Estimates, from a fitted model

For each compound: ML-estimated energy gap [eV]; ML-estimated thermal conductivity [W/(m K)]; ML-estimated volume modulus [GPa]; ML-estimated melting point [kelvin]
MgC4SeO4 = 3.93, 3.86, 23.2, 698
CsTb2AgTe4 (Cmcm, No. 63) = 1.24, 0.77, 33.8, 1414
Ag2In2SnS6 = 1.71, 0.86, 51, 1069
Cd0.64Zn0.36O = 2.77, 6.8, 136, 1579
Cs1.99K0.01HgCl4 = 4.05, 0.50, 11.2, 626
CaLaCu0.94Ag0.06Te3 = 1.38, 0.98, 39.7, 1391
KO2Sb (Fm-3m, No. 225) = 2.83, 1.97, 28.6, 954
Ni(SbS2)2 = 0.99, 1.51, 33.5, 906
NiP2O6 = 5.00, 5.8, 81, 1331
Ti0.939P0.0712As0.0178O1.972 (I41/amd) = 3.24, 4.55, 184, 1842
Ca0.75Sr0.25Pd3O4 = 0.24, 6.4, 191, 1718
Al5Si4 (P21/c) = 0.94, 7.5, 82, 989
CsSnYS4 = 2.66, 1.01, 26.0, 1298
ZnFe2Te0.2Se3.8O12 = 2.52, 2.51, 49.2, 958
Ag3SbSe3 = 1.61, 0.258, 26.4, 744
In0.53Ga0.37Al0.1As0.3Sb0.7 = 0.51, 2.90, 57, 935